{"compound": "a-Ge51S49", "method": "an ML model of a learned potential", "density (d) [g cm⁻³]": 3.64}
{"compound": "monolayer arsenene on Ni(111)", "method": "ML-r²SCAN+rVV10", "unrelaxed separation energy per unit area [J/m²]": 1.70}